Calculated results with some random noise added

According to approximate HSE06, N on As's site next to a vacancy of As in zinc-blende GaAs [F-43m] (remark: N_As–v_As can rearrange into a lower defect; v_As can rearrange into a lower defect) has a binding energy (neutral defects, positive means attraction) of 0.27 eV.
At the approximate HSE06 level, the S-Be pair (S_N–Be_Al) in AlN shows a binding energy (Be_Al[-1] + S_N[+1] → (Be_Al–S_N)[0], positive means attraction) of 1.21 eV.